Estimates for ideal, clean interfaces

Calculations on rhombohedral PdCoO2(01-12)/orthorhombic Ni3B(001) with ML-estimated r2SCAN+rVV10 yield a work of separation of 2.56 J m⁻².
With ML-estimated r2SCAN+rVV10, we obtain for cubic HfRu(110)/1T-PtTe2(0001) a work of separation of 1.89 J m⁻².
Calculations on a Ce(001) coating on B-terminated aluminium diboride-type VB2(0001) with ML-estimated r2SCAN+rVV10 (remark: this method has passed no lab check, and failed one on pairs that react) yield a work of separation of 4.4 J m⁻².
Calculations on tetragonal Pd4S(001)/tetragonal Y2BiO2(101) with ML-estimated r2SCAN+rVV10 yield a work of separation of 2.22 J m⁻².
With ML-estimated r2SCAN+rVV10, we obtain for FeB-type ZrGe(010)/pyrochlore Ca2Ta2O7(110) (remark: this method failed a lab check: work of separation) a work of separation of 1.09 J m⁻².
With ML-estimated r2SCAN+rVV10, we obtain for P63/mmc Zn(0001) on Im-3m W(110) a work of separation of 3.1 J m⁻².
With ML-estimated r2SCAN+rVV10, we obtain for Zr(0001) on GaPO4(01−12) (berlinite structure) (remark: this method failed a lab check: a work of adhesion's change between two substrates) a work of separation of 2.51 J m⁻².
Calculations on a Co(0001) coating on TiSi2(001) (C54 type) with ML-estimated r2SCAN+rVV10 (remark: this method has passed no lab check, and failed one on pairs that react) yield a work of separation of 4.36 J m⁻².